# Predictions of a model fitted to DFT (not first-principles results)

At the ML-r2SCAN level, amorphous CaO-doped SnO2 (19 mol% CaO) (remark: a learned potential made the glass) shows a static relative permittivity of 14.1.
According to ML-r2SCAN, HfIrAgSn (F-43m, No. 216) has a formation energy of -0.40 eV atom⁻¹.
According to ML-HSE06, Sr3GeO (R-3m, No. 166) has a formation energy of -1.46 eV atom⁻¹.
According to ML-HSE06, a (001)-oriented TiO2 surface (I41/amd, No. 141) (from the bulk band edges) has an ionization potential of 7.96 eV.
According to ML-r2SCAN+rVV10, averaged at 300 K, PbMgCdO4 (Imma) has an average hole effective mass of 2.17 mₑ.
At the ML-r2SCAN+rVV10 level, a (021)-oriented Tl8PdS8Br12 surface (C2/m, No. 12) shows an ionization potential of 5.90 eV.
According to an ML model of the study of adsorption in HSE06+D4 (starting from r2SCAN's structures), a (100)-oriented NiSO4 surface (P2/c, No. 13) has a ΔE_ads(NH3) at the HSE06-D4 level of -1.41 eV.
According to ML-r2SCAN, a neutral vacant W site (Va_W) in MnTe6MoAt2W2 (P-1, No. 2) (W-rich regime) has an E_form of 2.41 eV.
According to ML-r2SCAN, a (100)-oriented TlAu2O4 surface (Fd-3m, No. 227) has a surface energy of 0.49 J/m².
According to ML-r2SCAN, Sr2Hf2O5(OH)2·H2O (Fdd2) has a hole effective mass mp* of 3.5 mₑ.
According to ML-r2SCAN with HSE06's shift, a-ZnO-Nb2O5-SiO2 (molar ratio 77.6:9.3:13.1) (remark: a learned potential made the glass; this method failed a lab check) has an estimated Tauc optical gap of 3.75 eV.
According to ML-r2SCAN+rVV10 with HSE06 band edges, the CsF(100) [Fm-3m]/BaF2(110) [Fm-3m] heterojunction has a valence-band offset (CsF minus BaF2) of 1.09 eV.
At the ML-r2SCAN level, the SrSi/GaAs(110) metal-semiconductor junction shows an interfacial energy of -0.56 J/m².
According to ML-r2SCAN+rVV10, a two-layer MnPtO slab (remark: this method failed a lab check) has a separation energy per unit area of 0.470 J/m².
At the ML-r2SCAN+rVV10 level, a-Ga2O3-Lu2O3-SiO2 (molar ratio 59.1:22.7:18.2) (remark: a learned potential made the glass) shows a mass density ρm of 6.00 g/cm^3.
At the ML-r2SCAN and r2SCAN+rVV10 level, Sr2ZnSb2 (Ibam, No. 72) shows a static k value of 17.8.
At the ML-r2SCAN level, Gd2CdTe4 (Fd-3m, No. 227) shows an estimated VBM–CBM gap of 0.33 eV.
At the ML-r2SCAN level, Fe73Y15Co12 metallic glass (remark: a learned potential made the glass) shows a ΔE_form of 0.09 eV atom⁻¹.
According to ML-r2SCAN+rVV10 with HSE06 band edges, the ScF3(110) [Pm-3m]/Pb2O3(100) [P21/c] heterojunction has a valence-band offset (ScF3 minus Pb2O3) of -3.89 eV.
According to ML-r2SCAN, LuMn2N3 (I4/mmm) has an estimated VBM–CBM gap of 0.00 eV.
At the ML-HSE06 + SOC level, the interface of Al0.75In0.25As with Mg0.25Zn0.75Te grown on In0.6875Al0.3125As(001) (remark: this method failed a lab check) shows a valence-band offset (In0.25Al0.75As minus Zn0.75Mg0.25Te) of -0.15 eV.
At the ML-r2SCAN level, Pb2CaSi2O7 (Fddd, No. 70) shows a static k value of 21.1.
At the ML-r2SCAN level, CaInGaTeS3 (P1) shows a bulk modulus B of 29.4 GPa.
According to ML-r2SCAN, Al55Co32B13 metallic glass (remark: a learned potential made the glass) has a mass density ρm of 4.78 g/cm^3.
According to ML-r2SCAN, a (211)-oriented BaSrYCu4O8 surface (Amm2, No. 38) has a surface energy of 1.04 J/m².
At the ML model of a dielectric-dependent hybrid + SOC level, the interface of CaTiO3 with CaTi0.75Zr0.25O3 grown on LaInO3(001) (remark: this method failed a lab check) shows a conduction-band offset (CaZr0.25Ti0.75O3 minus CaTiO3) of 0.04 eV.
At the ML-r2SCAN level, Tl3In2Ga3C3O13 (C2/m, No. 12) (calculated at 300 K) shows a phonon thermal conductivity of the isotopically pure crystal of 0.83 W/m-K.
At the ML-r2SCAN+rVV10 level, amorphous Zr49Nb18Hf17Ta16 oxide (remark: a learned potential made the glass) shows a mass density ρm of 6.41 g/cm^3.
At the ML-r2SCAN level, a (01-1)-oriented La2BSbPtO8 surface (P-1, No. 2) shows an ionization potential of 5.29 eV.
According to ML-r2SCAN+rVV10, Cs2BaMo2Se8 (P3, No. 143) has a bulk modulus B of 17.7 GPa.
According to ML-r2SCAN, a (110)-oriented Sr2CuCoN2 surface (P42/mnm, No. 136) has a surface energy of 1.08 J/m².
At the ML-r2SCAN+rVV10 level, Li2Mo4O8I3Br7 (P-1, No. 2) shows an isotope-pure κph at T = 300 K, averaged over directions (BTE, r2SCAN) of 1.56 W/m-K.